# ML estimates for possibly hypothetical materials (not simulated directly)

When tetragonal Pd₄AgAl (P4/mmm, #123) is calculated with ML-r2SCAN, the quasi-static Q_LSPR (−ε_1/ε_2) at 633 nm is 0.5. When orthorhombic Sc₂RuPd (Pmma, #51) is calculated with ML-r2SCAN, the E_coh is 5.4 eV/atom.